Formula & Theory & Valence offset (film less substrate) [eV] \\
\hline
ScNiSb(110) on an InAs(111)A substrate & ML-r2SCAN+rVV10 with HSE06 band edges & 0.60 \\
C2/m As2Te3(001) on Pm-3m SrTiO3(110), fit 4 & ML-r2SCAN+rVV10 with HSE06 band edges & 2.39 \\
BAs(110) on a CdBr2(0001) [4H polytype] substrate & ML-r2SCAN+rVV10 with HSE06 band edges & 2.44 \\
monoclinic HfZrO4(001) [ferroelectric hafnia (100)] on a GaP(100) substrate & ML-r2SCAN+rVV10 with HSE06 band edges & -3.63 \\